# ML estimates for possibly hypothetical materials (not calculations)

| compound | symmetry | method | remark | result |
|---|---|---|---|---|
| In₀.₂₅Al₀.₁₈₇₅Ga₀.₅₆₂₅As/AlAs₁₋ₓPₓ (x = 0.75) heterojunction grown on GaAs(001) | - | ML-HSE06 + SOC | this method failed a lab check | conduction band offset (AlAs₀.₂₅P₀.₇₅ relative to In₀.₂₅Al₀.₁₈₇₅Ga₀.₅₆₂₅As) -0.21 eV |
| YₓBi₁₋ₓScO₃ (x = 0.5)/CaₓPb₁₋ₓHfO₃ (x = 0.5) heterojunction grown on SrTiO₃(001) | - | an ML model of a dielectric-dependent hybrid + SOC | this method failed a lab check | valence band offset (Y₀.₅Bi₀.₅ScO₃ relative to Ca₀.₅Pb₀.₅HfO₃) -0.04 eV |
| (100)-oriented Zr₅Sc₂C₂S₄ surface | P4̄2m, #111 | ML-r2SCAN | - | work function 3.20 eV |
| CuSn₂Se₃S | R3̄m, #166 | ML-r2SCAN+rVV10 | - | Drude plasma frequency 2.97 eV |